1. F6 Ga1 Ge1 Tl1 (C2, monoclinic), (20-1)-oriented surface, from the bulk band edges: ML-r2SCAN ionization energy 7.01 eV